Machine-learning estimates, not calculations

crystal, functional, remark, result
Nb (110) covered by HfSi (110), estimated r2SCAN+rVV10, -, work of separation (WoS) 3.7 J/m^2
R-3 Mo3Te4(01-12) on I-42d CdGeAs2(110), estimated r2SCAN+rVV10, this method failed a lab check: work of separation, work of separation (WoS) 0.6 J/m^2
cubic ZnS (111)B covered by hexagonal BN (0001), estimated r2SCAN+rVV10, -, work of separation (WoS) 0.4 J/m^2
Ni (111) on a HfC (001) (rock salt structure) substrate, estimated r2SCAN+rVV10, "this method has passed no lab check, and failed one on pairs that react", interfacial cleavage energy 3.1 J/m^2